Surrogate-model predictions

Mo2N(001)/RbF(100) by surrogate r2SCAN+rVV10 (remark: this method failed a lab check: work of separation) → work of separation 0.6 J/m²
TiAl(101)/Ru-terminated RuSi(111) (caesium chloride type) interface by surrogate r2SCAN+rVV10 (remark: this method has passed no lab check, and failed one on pairs that react) → work of separation 4.04 J/m²
SnO2(100)/KI(100) by surrogate r2SCAN+rVV10 → work of separation 0.47 J/m²
MnPd(110)/Bi2SiO5(110) by surrogate r2SCAN+rVV10 (remark: this method failed a lab check: work of separation) → work of separation 1.44 J/m²
Ru(0001)/ScSe(100) by surrogate r2SCAN+rVV10 → work of separation 2.34 J/m²
ScPd3(111)/NbIr(101) by surrogate r2SCAN+rVV10 → work of separation 4.24 J/m²
Fm-3m Rb2Te(111) on Pnnm CaCl2(010) by surrogate r2SCAN+rVV10 → work of separation 0.15 J/m²
CaAg(010)/MoP2(010) by surrogate r2SCAN+rVV10 → work of separation 1.84 J/m²
P-6m2 MoP(0001) on P42/m La2Pd2O5(110) by surrogate r2SCAN+rVV10 (remark: this method failed a lab check: work of separation) → work of separation 2.3 J/m²
Ca(001) on Ni2Si(101) (Co2Si structure) by surrogate r2SCAN+rVV10 (remark: this method has passed no lab check, and failed one on pairs that react) → work of separation 2.46 J/m²
Re(0001)/TaSi2(10−11) (C40 type) interface by surrogate r2SCAN+rVV10 (remark: this method has passed no lab check, and failed one on pairs that react) → work of separation 4.16 J/m²
Ta3Al2C(110)/NbO(110) by surrogate r2SCAN+rVV10 → work of separation 3.24 J/m²
ZrTe2(0001)/Ti6O(0001) by surrogate r2SCAN+rVV10 → work of separation 2.03 J/m²
CuAu3(110)/LaFeO3(110) by surrogate r2SCAN+rVV10 (remark: this method failed a lab check: work of separation) → work of separation 1.26 J/m²
Hf5Te4(110)/HfSiO4(110) by surrogate r2SCAN+rVV10 (remark: this method failed a lab check: work of separation) → work of separation 0.66 J/m²
Li(111)/PtGe2(010) by surrogate r2SCAN+rVV10 → work of separation 2.18 J/m²
Bi(0001) on B2O3(01−11) (trigonal boria structure) by surrogate r2SCAN+rVV10 (remark: this method failed a lab check: a work of adhesion's change between two substrates) → work of separation 0.2 J/m²
Ir2P(111)/Nb3Sn(111) by surrogate r2SCAN+rVV10 → work of separation 4.65 J/m²
Ti5Al2C3(0001)/TaN(10-11) (P-6m2) by surrogate r2SCAN+rVV10 → work of separation 4.11 J/m²
Be(10-10)/Pd2B(010) by surrogate r2SCAN+rVV10 → work of separation 2.89 J/m²
Pm-3m FeRh(110) on Pm-3m BaSnO3(110) by surrogate r2SCAN+rVV10 (remark: this method failed a lab check: work of separation) → work of separation 2.32 J/m²
Pd3B(001)/LaSb(100) by surrogate r2SCAN+rVV10 → work of separation 1.95 J/m²
hexagonal Co(0001)/YIr2(111) by surrogate r2SCAN+rVV10 → work of separation 3.31 J/m²
δ-NbN(100)/BaSnO3(100) by surrogate r2SCAN+rVV10 (remark: this method failed a lab check: work of separation) → work of separation 2.21 J/m²